# Values estimated by a neural network for known or invented materials

Calculations on ThTeSnO (space group Imma) with ML-r2SCAN yield an estimated energy gap of 0.0 eV.
Calculations on B2 Na2 O7 (space group C2/c) with ML-r2SCAN yield a hole effective mass m<sub>h</sub>* of 8 m_e.
With ML-HSEsol, we obtain for BaCa2Mn2Zn2CuP5 (space group Pc) an ε(0) of 19.
Calculations on Cs1 Mn1 P1 (space group P4/nmm) (T = 300 K) with ML-r²SCAN+rVV10 yield a κ<sub>lat</sub> without phonon-isotope scattering of 4 W m-1 K-1.
With ML-r²SCAN+rVV10, we obtain for TiAl(101) on Ta-ended Ta2N(10−11) (ε-Fe2N structure) (remark: this method failed a lab check) an interfacial cleavage energy of 4.1 J m-2.
Calculations on Fm-3m Al(100) on P42/nmc ZrO2(101), fit 3 with ML-r²SCAN+rVV10 with HSE06 band edges (remark: this method failed a lab check) yield a Φ<sub>Bn</sub> of 1.1 eV.
With ML-r2SCAN, we obtain for amorphous tungsten-hafnium-zirconium (63 at.% W, 25 at.% Hf and 12 at.% Zr) (remark: a learned potential made the glass) a ρ of 15.3 g/cm³.
With ML-HSE06, we obtain for the point defect Ti<sub>Al</sub> in Al1 F3 (space group R-3c) (remark: further charges may be stable) a (-/0) charge transition level above the VBM of 8.3 eV.
With ML-HSE06 + spin-orbit coupling, we obtain for CdS/In0.125Al0.8125Ga0.0625As0.5625Sb0.4375 on InP(110) (remark: this method failed a lab check) a VBO (CdS relative to In<sub>0.125</sub>Al<sub>0.8125</sub>Ga<sub>0.0625</sub>As<sub>0.5625</sub>Sb<sub>0.4375</sub>) of -1.6 eV.
Calculations on a Dy3 S2(0001) slab (space group R-3m) with ML-r²SCAN+D4 yield an E<sub>vac</sub> − E<sub>F</sub> of 3.8 eV.
With ML-r2SCAN, we obtain for a C<sub>10</sub>H<sub>12</sub>BN<sub>3</sub>O<sub>2</sub>(100) slab (space group Pc) an E<sub>surf</sub> of 0.1 J m-2.
Calculations on Mo(110) on top of polar orthorhombic hafnia-type ZrO<sub>2</sub>(110) with ML-r²SCAN+rVV10 with HSE06 band edges yield a Φ<sub>Bn</sub> of 1.6 eV.
Calculations on Pd(111) on top of NaF(110) with ML-r²SCAN+rVV10 (remark: this method failed a lab check) yield an interfacial cleavage energy of 0.7 J m-2.
Calculations on an orthorhombic Ru<sub>4</sub>Si<sub>3</sub>(001) contact on rhombohedral RbLuO<sub>2</sub>(10-14) with ML-r²SCAN+rVV10 with HSE06 band edges (remark: this method failed a lab check) yield a Φ<sub>Bn</sub> of 1.9 eV.
With ML-r²SCAN+rVV10, we obtain for amorphous Si74Ta19Zn7 oxide (remark: a learned potential made the glass) a ρ of 3.4 g/cm³.
With ML-r²SCAN+rVV10, we obtain for Ge1 Sb2 Sr5 (space group Pnma) a ΔE<sub>f</sub> of -1.1 eV/atom.